Machine-learning estimates, not calculations

ML-r2SCAN+rVV10 gives cubic MgAl₂O₄(110) on top of columbite-type MgNb₂O₆(010) a work of separation of 1.17 J m-2.
ML-r2SCAN+rVV10 predicts that cubic Mg₃P₂(110) on top of orthorhombic LaYO₃(100) has a work of separation of 1.75 J m-2.